Estimated by a model fitted to DFT

We ran ML-estimated r2SCAN+rVV10 on an AgMg(110) coating on YVO4(100) (remark: this method failed a lab check: a work of adhesion's change between two substrates) and found that its work of separation is 0.74 J/m². When the KMgH3(100)/PtO2(010) interface is calculated with ML-estimated r2SCAN+rVV10, the work of separation is 0.67 J/m². We ran ML-estimated r2SCAN+rVV10 on the tetragonal YSi2(101)/Sm2O2Te(102) interface (remark: this method failed a lab check: work of separation) and found that its work of separation is 1.29 J/m². When the V3Si(111)/BAs(111)B interface is calculated with ML-estimated r2SCAN+rVV10 (remark: this method failed a lab check: work of separation), the work of separation is 3.46 J/m². When the TmTl(111)/NbAs(001) interface is calculated with ML-estimated r2SCAN+rVV10, the work of separation is 2.89 J/m². We ran ML-estimated r2SCAN+rVV10 on the Zr5Si3(10-10)/Au(111) interface and found that its work of separation is 3.76 J/m². We ran ML-estimated r2SCAN+rVV10 on the NbAs(001)/LaRu2(100) interface and found that its work of separation is 3.88 J/m². We ran ML-estimated r2SCAN+rVV10 on the PtSn2(111)/Sn(110) interface and found that its work of separation is 1.16 J/m². We ran ML-estimated r2SCAN+rVV10 on the CoGe2(110)/Cr2AlC(10-10) interface and found that its work of separation is 2.54 J/m². We ran ML-estimated r2SCAN+rVV10 on the LaMg3(111)/TiRe(111) interface and found that its work of separation is 3.34 J/m². When the LaPd3(110)/LaLuO3(100) interface is calculated with ML-estimated r2SCAN+rVV10 (remark: this method failed a lab check: work of separation), the work of separation is 1.98 J/m². When the Bi(0001)/RhTe(10-10) interface is calculated with ML-estimated r2SCAN+rVV10, the work of separation is 0.47 J/m². We ran ML-estimated r2SCAN+rVV10 on a Re(0001) coating on YVO4(110) (remark: this method failed a lab check: a work of adhesion's change between two substrates) and found that its work of separation is 1.14 J/m². We ran ML-estimated r2SCAN+rVV10 on the V2AlC(0001)/SrPd5(0001) interface and found that its work of separation is 4.81 J/m². When the CdGeAs2(100)/LiO(0001) interface is calculated with ML-estimated r2SCAN+rVV10, the work of separation is 0.66 J/m². When P6/mmm MgB2(10-11) on P42/ncm AuI(001) is calculated with ML-estimated r2SCAN+rVV10 (remark: this method failed a lab check: work of separation), the work of separation is 0.44 J/m². When the Ag2O(110)/SrTiO3(110) interface is calculated with ML-estimated r2SCAN+rVV10, the work of separation is 0.89 J/m². We ran ML-estimated r2SCAN+rVV10 on the Ni(111)/ZrSi2(010) interface and found that its work of separation is 4.75 J/m². When the Ru7B3(0001)/UO2F2(0001) interface is calculated with ML-estimated r2SCAN+rVV10 (remark: this method failed a lab check: work of separation), the work of separation is 1.19 J/m². When the FePt(001)/cubic LaAlO3(110) interface is calculated with ML-estimated r2SCAN+rVV10 (remark: this method failed a lab check: work of separation), the work of separation is 1.85 J/m². We ran ML-estimated r2SCAN+rVV10 on the α-W(111)/Sb2Se3(100) interface (remark: this method failed a lab check: work of separation) and found that its work of separation is 2.57 J/m². We ran ML-estimated r2SCAN+rVV10 on the NdSe(100)/Ti3AlN(110) interface and found that its work of separation is 2.32 J/m². When the TiAl(101)/ZnSe(110) interface is calculated with ML-estimated r2SCAN+rVV10 (remark: this method failed a lab check: work of separation), the work of separation is 1.52 J/m². We ran ML-estimated r2SCAN+rVV10 on the KPrS2(0001)/WSe2(0001) interface and found that its work of separation is 0.25 J/m². We ran ML-estimated r2SCAN+rVV10 on Pm-3m NdCd(110) on Pbcn CaNb2O6(100) (remark: this method failed a lab check: work of separation) and found that its work of separation is 1.17 J/m². We ran ML-estimated r2SCAN+rVV10 on the ThGe(100)/ZnF2(100) interface (remark: this method failed a lab check: work of separation) and found that its work of separation is 1.44 J/m². When the ZnRh2O4(111)/MgRh2O4(111) interface is calculated with ML-estimated r2SCAN+rVV10, the work of separation is 2.94 J/m². When Fm-3m SrF2(111) on Cmcm TlI(010) is calculated with ML-estimated r2SCAN+rVV10, the work of separation is 0.25 J/m². When the K2Se(110)/Ca3SiO(001) interface is calculated with ML-estimated r2SCAN+rVV10, the work of separation is 0.63 J/m². When the SrRuO3(010)/K(100) interface is calculated with ML-estimated r2SCAN+rVV10, the work of separation is 1.98 J/m². We ran ML-estimated r2SCAN+rVV10 on the LuRh2(110)/WP2(021) interface and found that its work of separation is 4.02 J/m². When the PdGa(110)/Mo5Ge3(110) interface is calculated with ML-estimated r2SCAN+rVV10, the work of separation is 3.55 J/m².